Machine-learning estimates, not calculations

Task: estimate the ML-predicted DFT-HSE06 result for a complex of Mg replacing Hf and an interstitial Ni atom in baddeleyite-type HfO<sub>2</sub> (remark: shallow levels aren't counted).
Answer: trap level E<sub>t</sub> − E<sub>v</sub> (2+/+) 0.21 eV

Q: What does ML-estimated DFT-HSE06 give for a complex of Cu replacing Si and an O interstitial in alpha-quartz SiO<sub>2</sub> in P3<sub>2</sub>21 (remark: shallow levels aren't counted)?
A: The trap level E<sub>t</sub> − E<sub>v</sub> (−/2−) is 4.2 eV.

Task: estimate the surrogate DFT-HSE06 result for a complex of W replacing B and an interstitial Cl atom in BN in F-43m (remark: shallow levels aren't counted).
Answer: trap level E<sub>t</sub> − E<sub>v</sub> (0/−) 4.99 eV

Q: What does ML-DFT-HSE06 give for a complex of Ba replacing Hf and C replacing O in ordered Hf<sub>0.5</sub>Zr<sub>0.5</sub>O<sub>2</sub> in Pc (ordered alloy) (remark: shallow levels aren't counted)?
A: The trap level E<sub>t</sub> − E<sub>v</sub> (0/2−) is 3.47 eV.

Task: estimate the ML-DFT-HSE06 result for a complex of Cu replacing Ga and Fe replacing Ga in β-Ga<sub>2</sub>O<sub>3</sub> (remark: shallow levels aren't counted).
Answer: trap level E<sub>t</sub> − E<sub>v</sub> (0/−) 1.74 eV

Task: estimate the ML-predicted DFT-HSE06 result for a complex of Mn replacing Ga and Si replacing As in zinc-blende GaAs (remark: shallow levels aren't counted).
Answer: trap level E<sub>t</sub> − E<sub>v</sub> (−/2−) 0.96 eV